formula; method; electron barrier [eV]
Cr(110) coating on Sr-terminated SrZrO3(010); ML-r2SCAN+rVV10 with HSE06 band edges; 1.29
Ir(001) coating on BaO-terminated BaZrO3(001); ML-r2SCAN+rVV10 with HSE06 band edges; 1.89
Pt3Sn(111) coating on Pb-terminated PbTiO3(100); ML-r2SCAN+rVV10 with HSE06 band edges; 1.79
Ni(111) coating on Bi2O3(−101); ML-r2SCAN+rVV10 with HSE06 band edges; 1.53